# Predictions of a model fitted to DFT for materials that may not exist (not simulated directly)

Compound	Space group	Method	Imaginary dielectric function ε_2 (interband only) at 1.25 eV
cubic NbWCr4	F-43m, no. 216	ML-DFT-r2SCAN	33